Output of a DFT surrogate for real and hypothetical materials (not first-principles results)

melt-quenched amorphous C$_{94}$Zn$_6$ (3.483 g/cm3) by ML-r2SCAN+rVV10 (remark: a learned potential made the glass) → modulus of elasticity 719 GPa
melt-quenched amorphous Sb$_{54}$S$_{46}$ by ML-r2SCAN+rVV10 (remark: a learned potential made the glass) → modulus of elasticity 22.8 GPa
melt-quenched amorphous Te$_{59}$Ti$_{33}$Ge$_8$ by ML-r2SCAN+rVV10 (remark: a learned potential made the glass) → modulus of elasticity 36.1 GPa
amorphous Zr63La33Si4 oxide by ML-r2SCAN+rVV10 (remark: a learned potential made the glass) → modulus of elasticity 112 GPa
amorphous Ge6Te74Se20 by ML-r2SCAN+rVV10 (remark: a learned potential made the glass) → modulus of elasticity 18.0 GPa
amorphous Ir65Ge35 oxide by ML-r2SCAN+rVV10 (remark: a learned potential made the glass) → modulus of elasticity 73 GPa
a-Co$_{38}$Ni$_{26}$Fe$_{20}$B$_{16}$ by ML-r²SCAN (remark: a learned potential made the glass; the modulus is about 15% above a fully relaxed glass's) → modulus of elasticity 155 GPa
melt-quenched amorphous As$_{35}$Te$_{35}$La$_{30}$ by ML-r2SCAN+rVV10 (remark: a learned potential made the glass) → modulus of elasticity 36.4 GPa
melt-quenched amorphous Si$_{0.57}$Al$_{0.25}$Ba$_{0.18}$O$_{0.65}$N$_{0.7}$ by ML-r2SCAN+rVV10 (remark: a learned potential made the glass) → modulus of elasticity 117 GPa
melt-quenched amorphous ZrO$_2$-La$_2$O$_3$ (molar ratio 94.2:5.8) by ML-r2SCAN+rVV10 (remark: a learned potential made the glass) → modulus of elasticity 131 GPa
melt-quenched amorphous Y$_{46}$Sr$_{27}$Se$_{15}$Zn$_{12}$ by ML-r2SCAN+rVV10 (remark: a learned potential made the glass) → modulus of elasticity 33.1 GPa
melt-quenched amorphous Te$_{43}$Ge$_{36}$Sn$_{21}$ by ML-r2SCAN+rVV10 (remark: a learned potential made the glass) → modulus of elasticity 32.1 GPa